# ML estimates

Rh₂Ge₃S₃ (space group R3̄), vacancy on the germanium sublattice, at the allowed chemical potentials that minimize its formation energy by ML-r2SCAN with HSE06 band edges (remark: further charges may be stable) => formation energy with Fermi level in mid gap 1.73 eV